1. monoclinic MnBaB4 (Pm, no. 6): ML-r2SCAN incompressibility 106 GPa
2. amorphous SiO2/HfO2 with a mixed-oxide dipole layer (50% Ce, 50% P): ML-r2SCAN (remark: a learned potential made the glass; this method failed a lab check; the HfO2 is largely crystalline) shift in threshold voltage -0.584 V
3. tetragonal CoLa2Sb4 (P-4m2, no. 115): ML-HSE06 predicted bandgap 0.00 eV
4. crystalline WAlN2 on amorphous HfO2 with 2 O/nm² between them: ML-r2SCAN (remark: a learned potential made the glass; this method failed a lab check) effective work function of the metal on the dielectric 4.24 eV
5. triclinic NiCs6Si2Se8 (P-1, no. 2): ML-r²SCAN+rVV10 valence-band hole effective mass 15.0 mₑ
6. cubic RhCoZnSi (F-43m, no. 216): ML-r2SCAN free-carrier plasma frequency 4.74 eV
7. orthorhombic Tl5Rh6Cr (Immm, no. 71): ML-r2SCAN free-carrier plasma frequency 2.77 eV
8. BaRhPb4V2 (P-3m1): ML-r2SCAN incompressibility 54 GPa
9. AlGaAs (Al fraction 0.375)/InGaP (In fraction 0.9375) interface, (001) orientation, at the in-plane lattice constant of In0.875Al0.125As: ML-HSE06 + SOC (remark: this method failed a lab check) conduction band offset Ec(In0.9375Ga0.0625P) − Ec(Al0.375Ga0.625As) -0.14 eV
10. monoclinic Ag2Rb3CsP2 (Pm, no. 6), for T = 300 K: ML-r²SCAN+rVV10 kL (no isotope scattering) 0.81 W/mK
11. amorphous Co69Al26B5 oxynitride with 46% N: ML-r²SCAN with HSE06's shift (remark: a learned potential made the glass; this method failed a lab check) predicted band gap energy by the Tauc method 3.12 eV
12. hexagonal Ti3SiB4 (P63/mmc, no. 194): ML-r²SCAN, quasi-harmonic to first order average linear CTE at 300 K (r2SCAN) 6.5 ×10⁻⁶ K⁻¹
13. rhombohedral KInC2O6 (R-3, no. 148): ML-r2SCAN electron effective mass m* 0.91 mₑ
14. IrTe2 contact to single-layer PtTe2: ML-r²SCAN+rVV10 unrelaxed work of adhesion 0.53 J/m^2
15. Ta2GaC(0001) on top of SrHCl(001): ML-r²SCAN+rVV10 with HSE06 band edges (remark: this method failed a lab check) Schottky barrier to the conduction band 1.48 eV
16. BaCa8La3MgRu4Pb3 (Pmmn): ML-r2SCAN incompressibility 38.6 GPa